BaSO4(100) (baryte type) covered by NiAl(110) was studied in ML-r²SCAN+rVV10 with HSE06 band edges, where its n-type barrier height equals 3.10 eV.

Within ML-r²SCAN+rVV10 with HSE06 band edges, Fe(110) on MgO(110) (rock salt structure) is found to have an n-type barrier height of 2.78 eV.

CaO(110) (rock salt type) covered by Ir(001) was studied in ML-r²SCAN+rVV10 with HSE06 band edges, where its n-type barrier height equals 2.49 eV.

Within ML-r²SCAN+rVV10 with HSE06 band edges, C(001) (diamond structure) covered by In(101) is found to have an n-type barrier height of 4.39 eV.